A fitted model's guesses for materials that may not exist.

Formula & Space group & Functional & Remark & Result \\
\hline
amorphous Zr54Hf46 oxynitride with 22% N & - & ML-r2SCAN+rVV10 & a learned potential made the glass & modulus of elasticity 152 GPa \\
Ge₃₂B₃As₃H₃₂O₈ & P1 & ML-r2SCAN+rVV10 & - & effective hole mass 2.1 m_0 \\
bilayer TeOI₂ & - & ML-r2SCAN+rVV10 & this method failed a lab check & W_sep 0.24 J m-2 \\
NH4(HF)4F & I41/a & ML-r2SCAN+rVV10 & without LO-TO splitting & highest optical phonon frequency at Γ 3408 cm-1 \\
melt-quenched amorphous S₀.₉₁Ta₀.₀₉ & - & ML-r2SCAN+rVV10 & a learned potential made the glass & modulus of elasticity 13 GPa \\
PdS₂ monolayer on a CoSi₂(111) electrode & - & ML-r2SCAN+rVV10 with HSE06 band edges & this method failed a lab check & electron Schottky barrier 0.8 eV \\
Ge₁₈H₁₆O₃ & P1̄ & ML-hybrid DFT (HSE06) & - & predicted band gap E_g 1.9 eV \\
MoTe₂ monolayer on a Sc(0001) electrode & - & ML-r2SCAN+rVV10 & - & unrelaxed interfacial cleavage energy 1.6 J m-2 \\